YThCu2InCa in P21/c by ML-r²SCAN -> enthalpy of formation -0.3 eV per atom
RbTa(PO4)2 in P-3 by ML-r²SCAN -> hole mass 6 m_0
MgGeTe2 in R-3m, F on Te's site by ML-r2SCAN+rVV10 with HSE06 band edges (remark: further charges may be stable) -> ε(+/0) − Ev 0.6 eV
crystalline W3Ti/HfSiO4, with 4.5 O/nm² at the interface by ML-r²SCAN (remark: a learned potential made the glass) -> unrelaxed work of adhesion 1.8 J/m²
LiBO2 in I-42d by ML-GW (G₀W₀@r2SCAN) -> predicted bandgap energy 11.1 eV
NbC(110) with a CuAu(101) overlayer by ML-r2SCAN+rVV10 (remark: this method failed a lab check) -> ideal work of separation 3.0 J/m²
SrIn2GeO6 in Pmn21 by ML-r2SCAN+rVV10 -> average lattice thermal conductivity κL at 300 K without isotope scattering (Boltzmann transport equation, r2SCAN) 4 W/m-K
a-S0.4Ge0.3Te0.3 by ML-r2SCAN with HSE06's shift (remark: a learned potential made the glass; this method failed a lab check) -> predicted Tauc bandgap Eg 1.0 eV